Machine-learning estimates, not calculations

Pm-3m HfRu(110) on Pnma SrCaSi(001)
functional: ML-r²SCAN+rVV10
remark: this method failed a lab check: work of separation
work of separation: 1.9 J/m²

I-42d ZnCN2(110) deposited on P21/m V2O5(001)
functional: ML-r²SCAN+rVV10
work of separation: 0.4 J/m²

P6/mmm FeSn(0001) deposited on P6/mmm TaB2(0001)
functional: ML-r²SCAN+rVV10
work of separation: 4.7 J/m²

I-42d CuInSe2(110) deposited on F-43m BeTe(110)
functional: ML-r²SCAN+rVV10
work of separation: 1.1 J/m²

AgMg(110) on ZrO2(100) (polar orthorhombic hafnia structure)
functional: ML-r²SCAN+rVV10
remark: this method failed a lab check: a work of adhesion's change between two substrates
work of separation: 1 J/m²

Ni(001) bonded to Mg-terminated MgB2(0001)
functional: ML-r²SCAN+rVV10
remark: this method has passed no lab check, and failed one on pairs that react
work of separation: 3.5 J/m²

Ag(001) on Ti-ended Ti2GaC(0001) (211 MAX structure)
functional: ML-r²SCAN+rVV10
remark: this method has passed no lab check, and failed one on pairs that react
work of separation: 3.3 J/m²

P6/mmm SrPd5(0001) deposited on P63/mmc Co(10-11)
functional: ML-r²SCAN+rVV10
work of separation: 3.5 J/m²

Fm-3m Pt(100) deposited on Cmcm NbB(010)
functional: ML-r²SCAN+rVV10
work of separation: 5.9 J/m²

F-43m GaSb(100) deposited on F-43m InP(100)
functional: ML-r²SCAN+rVV10
work of separation: 2.5 J/m²

P63/mmc Mg(10-10) on Fm-3m HfN(100)
functional: ML-r²SCAN+rVV10
work of separation: 1.5 J/m²

R-3m NaN3(11-20) deposited on P-1 Ca2V2O7(001)
functional: ML-r²SCAN+rVV10
work of separation: 0.5 J/m²